ML-r2SCAN meta-GGA gives Ca2Au3Al5 [Cmc2_1] an elastic constant (C66) of 42.7 GPa.

ML-r2SCAN meta-GGA gives ThOS [P4/nmm] a strongest infrared line's intensity of 1389 km/mol.